Machine-learning estimates, not calculations

## NbSe2(0001) (P63/mmc) with a TaB2(0001) (P6/mmm) overlayer
ML-r2SCAN+rVV10 results
work of separation per unit area: 2.5 J m⁻²

## LaPd3(111) (Pm-3m) with a Be(0001) (P63/mmc) overlayer
ML-r2SCAN+rVV10 results
work of separation per unit area: 3 J m⁻²

## P4132 Mo3Al2C(110) on F-43m ZnSe(110)
ML-r2SCAN+rVV10 results
remark: this method failed a lab check: work of separation
work of separation per unit area: 1.5 J m⁻²

## P2/c InNbO4(110) on Pnma GdAlO3(100)
ML-r2SCAN+rVV10 results
work of separation per unit area: 1.9 J m⁻²

## CsS(010) (Immm) with a Sc2O2S(0001) (P63/mmc) overlayer
ML-r2SCAN+rVV10 results
work of separation per unit area: 0.3 J m⁻²

## SrHBr(001) (P4/nmm) with a CdS(100) (F-43m) overlayer
ML-r2SCAN+rVV10 results
work of separation per unit area: 0.5 J m⁻²

## Pm-3m Ti3AlC(110) on P-6m2 TaN(11-20)
ML-r2SCAN+rVV10 results
work of separation per unit area: 5 J m⁻²

## SnSe(010) (Cmcm) with a Ni2In3(01-11) (P-3m1) overlayer
ML-r2SCAN+rVV10 results
remark: this method failed a lab check: work of separation
work of separation per unit area: 0.9 J m⁻²

## WS2(0001) (P63/mmc) with an Os(10-11) (P63/mmc) overlayer
ML-r2SCAN+rVV10 results
remark: this method failed a lab check: work of separation
work of separation per unit area: 1.2 J m⁻²

## Pt(111) on HfSi(111) (FeB structure)
ML-r2SCAN+rVV10 results
remark: this method has passed no lab check, and failed one on pairs that react
interface separation energy: 4.5 J m⁻²

## Pd3Sn(100) (Pm-3m) with a SrGa4(101) (I4/mmm) overlayer
ML-r2SCAN+rVV10 results
work of separation per unit area: 3.3 J m⁻²

## WB(001) (I41/amd) with a NbRh3(100) (Pm-3m) overlayer
ML-r2SCAN+rVV10 results
work of separation per unit area: 5.3 J m⁻²

## Dy(10-10) (P63/mmc) with a HfMo2(110) (Fd-3m) overlayer
ML-r2SCAN+rVV10 results
work of separation per unit area: 3.6 J m⁻²

## LuS(100) (Fm-3m) with a Hf5Ge3(10-10) (P63/mcm) overlayer
ML-r2SCAN+rVV10 results
work of separation per unit area: 2.3 J m⁻²

## Fm-3m TbAs(100) on R32 Ni3Se2(01-12)
ML-r2SCAN+rVV10 results
work of separation per unit area: 0.8 J m⁻²

## P-6m2 WC(10-11) on P21212 Pd7Se4(110)
ML-r2SCAN+rVV10 results
work of separation per unit area: 3.4 J m⁻²

## Al2O3(100) (C2/m) with a Co3O4(111) (Fd-3m) overlayer
ML-r2SCAN+rVV10 results
work of separation per unit area: 0.9 J m⁻²

## Ni2B(101) (I4/mcm) with an Au(100) (Fm-3m) overlayer
ML-r2SCAN+rVV10 results
work of separation per unit area: 3 J m⁻²

## Li3Sb(110) (Fm-3m) with a BiOCl(001) (P4/nmm) overlayer
ML-r2SCAN+rVV10 results
work of separation per unit area: 0.5 J m⁻²

## Pm-3m PrHg(110) on Fm-3m LaTe(100)
ML-r2SCAN+rVV10 results
work of separation per unit area: 1.1 J m⁻²

## CrN(100) (Fm-3m) with a CuGaO2(01-12) (R-3m) overlayer
ML-r2SCAN+rVV10 results
work of separation per unit area: 2.4 J m⁻²

## Cmcm ScGe(111) on P63/mmc Ho(10-11)
ML-r2SCAN+rVV10 results
work of separation per unit area: 2.3 J m⁻²

## AgLaOS(001) (P4/nmm) with an AgCl(100) (Fm-3m) overlayer
ML-r2SCAN+rVV10 results
work of separation per unit area: 1.1 J m⁻²

## TmMg(100) (Pm-3m) with a Cu(111) (Fm-3m) overlayer
ML-r2SCAN+rVV10 results
work of separation per unit area: 2.9 J m⁻²